Machine-learning estimates, not calculations

Formula  Method  Remark  Interfacial work of separation [J m⁻²]
P6/mmm TaB2(10-11) on R-3m RbHoSe2(10-14)  ML-predicted r2SCAN+rVV10  this method failed a lab check: work of separation  0.8